Task: estimate the ML-r2SCAN+rVV10 result for aluminum thiophosphate(100) surface (space group I$\bar{4}$, no. 82).
Answer: ionization energy 6.53 eV